Calculated results with some random noise added

- 4H-carborundum [P6_3mc], substitutional S on the C site adjacent to substitutional vanadium on the Si site: approximate HSE06 binding energy E_b (energy cost of separating the pair) for (S_C-vanadium_Si)^{+3} formed from S_C^{+2} + vanadium_Si^{+1} 0.32 eV